Estimates, from a fitted model

For each compound: ML-estimated formation enthalpy [eV/atom]; ML-estimated Debye temperature [kelvin]
V2Pt: -0.38 380
GdZr: -0.10 220
Al5Sb4O: -0.59 270
FePt3Al: -0.63 290
CuP0.04H4As0.96O5.5: -1.1 390
orthorhombic H2MoO4 (Pnma): -1.5 310
K3MoNO3: -1.7 250
Ga3W: -0.06 340
CrS2: -0.76 380
Br2O5: 0.03 220
monoclinic Pt2N6 (P21/c): 0.63 310
Hf2Ta: -0.05 150
AlTa4O8: -2.8 450
orthorhombic Ni1.9Pt0.1H0.94 (C222): -0.03 430
ScBr3: -2.0 170
RbNaSe: -1.3 200
AuS: -0.04 140
Ag0.76Sn0.24: -0.04 200
Ag3HoS2: -0.9 210
Sr3Zr2O7: -3.6 520
DyKSO5: -2.7 360
Sr11W4O24: -3.0 380
H8MgSeO8: -1.3 400
RbH2: -0.25 210
Ga3W5: 0.00 360
F4IK: -2.0 180
SbS2: -0.25 220
FeCl: -0.8 210
La2TlS5Au: -1.5 210
NbAl0.71Cu1.29: -0.26 380
Ni3As2O6: -1.3 460
Al3Br19Ca5: -1.9 150